# Estimates from a network trained on simulations for possibly hypothetical materials

ML-r²SCAN gives the Vac(Cl) (q = 0) defect in Cl4 F2 K2 Pd1 (space group I4/mmm, No. 139) (μ_Cl at the Cl-rich limit) an E_f (unrelaxed) of 1.79 eV. ML-r²SCAN predicts that Mg1 Rh4 Sc3 Y4 Zr4 (space group P1, No. 1) has a mean ε2 over 800–2500 nm (interband only, no Drude term) of 39.5.